Compound; Space group; Functional; Result
tetragonal As1 O6 Pa2; P-42m; ML-r2SCAN, quasi-harmonic to first order; mean linear thermal expansion coefficient at 300 K from r2SCAN 8.2 ppm/°C
rhombohedral Dy2 F4 Li3; R-3m; ML-r2SCAN, quasi-harmonic to first order; mean linear thermal expansion coefficient at 300 K from r2SCAN 23.5 ppm/°C
cubic barium metatantalate; Fm-3m; ML-r2SCAN, quasi-harmonic to first order; mean linear thermal expansion coefficient at 300 K from r2SCAN 6.7 ppm/°C
cubic niobium monocarbide; Fm-3m; ML-r2SCAN; average linear thermal expansivity at T = 300 K 6.5 ppm/°C